# Values estimated by a neural network for materials that may not exist (not calculations)

ML SnS2 on an Al(110) electrode | ML-r2SCAN+rVV10 with HSE06 band edges (remark: this method failed a lab check) | electron barrier: 0.89 eV